* rhombohedral As3GaO12TiZn [R3c]: ML-r2SCAN+U F_vib(600 K) -35 meV/atom
* CsAg2O2 [Imma]: ML-DFT-r2SCAN F_vib(600 K) -168 meV/atom
* hexagonal GeNi3Ti4 [P6_3/mmc]: ML-DFT-r2SCAN F_vib(600 K) -137 meV/atom
* orthorhombic OSeSr2 [Pmn2_1]: ML-r2SCAN+rVV10 F_vib(600 K) -161 meV/atom
* triclinic Fe17Mn6O32 [P-1]: ML-r2SCAN+U F_vib(600 K) -44 meV/atom
* ScAlZn3InO7 [P63/mmc]: ML-DFT-r2SCAN F_vib(600 K) -51 meV/atom
* tetragonal O4PaTb [I4_1/amd]: ML-DFT-r2SCAN F_vib(600 K) -65 meV/atom
* orthorhombic In4S7Sr5Te4 [Imm2]: ML-r2SCAN+rVV10 F_vib(600 K) -190 meV/atom
* YRuAl [P-62m]: ML-DFT-r2SCAN F_vib(600 K) -150 meV/atom
* CaSi [R-3m]: ML-r2SCAN+rVV10 F_vib(600 K) -120 meV/atom
* GeFe2I6 [P-1]: ML-r2SCAN+U F_vib(600 K) -258 meV/atom
* rhombohedral Ga6O18RhSr7 [R-3]: ML-DFT-r2SCAN F_vib(600 K) -75 meV/atom